Machine-learning estimates, not calculations

crystal	space group	case	method	remark	result
Hf0.5Zr0.5O2 in hafnia's polar orthorhombic form, with Hf and Zr in alternate (001) planes	-	Ge on Zr's site next to interstitial F	ML-predicted HSE06	shallow levels aren't counted	thermodynamic charge transition level (-1/-3) from the valence band 4.25 eV
monoclinic ZrO2	-	Zn atom occupying a Zr site beside Sc substituting for Zr	ML-HSE06	-	binding energy (positive if they attract) (Fermi level at mid-gap) -0.25 eV
α-Al2O3	R-3c	Li substituting for Al paired with an extra, interstitial Cr atom	ML-predicted HSE06	-	fixed-charge binding energy (q = 0) 2.65 eV
polar orthorhombic HfO2	-	nearest-neighbour pair of K at a site normally held by Hf and N at a site normally held by O	surrogate HSE06	shallow levels aren't counted	thermodynamic charge transition level (-1/-2) from the valence band 2.49 eV